ML-r2SCAN+rVV10 predicts that a La$_3$ScTe$_6$Y$_2$(100) slab in C2/m has a surface energy of 0.58 J/m^2.